Learned estimates of DFT results for materials that may not exist (not calculations)

We ran ML-r2SCAN on Y3CuAl3Si2 (P-62m) and found that its elastic stiffness constant C11 is 149 GPa.
We ran ML-r2SCAN+rVV10 on In2BiHf (P-4m2) and found that its spectral reflectance R(λ) at 633 nm is 62.2 %.
When triclinic Ba₂Be₂Zn₂WN₆ (P1, no. 1) is calculated with ML-r2SCAN shifted to the HSE06 gap, the long-wavelength refractive index is 2.39.
When monoclinic Zn₂Ni₂In₃ (C2/m, no. 12) is calculated with ML-r2SCAN, the B/G ratio is 2.44.